BeZn2Si3N6 [#33] by ML-DFT-r2SCAN -> wavenumber of the most intense infrared band 760 cm⁻¹
CaPdTeO6 [#163] by ML-r²SCAN and HSE06 -> band strength A of the most intense IR absorption 2782 km/mol